Estimates, from a fitted model

For each compound: ML-estimated mean atomic volume [Å³]; ML-estimated melting temperature [K]; ML-estimated formation enthalpy [eV per atom]; ML-estimated Debye temperature [K]
BCaNaO3 | 11.7, 1555, -2.9, 507
TlC4O2Cl2H3S | 15.2, 488, -0.43, 188
CaSmAsO | 21, 2126, -2.5, 324
Sr2Ba0.06Cu0.94WO6 (I4/m, no. 87) | 12.5, 1976, -2.6, 360
CuY2Dy2O7 | 13.1, 2187, -3.4, 414
Ge3Na2O9Si | 11.8, 1366, -2.3, 524
Na2V2S3O12 | 12.5, 976, -2.0, 405
Li4Be3P3NO12 | 10.2, 1313, -2.7, 667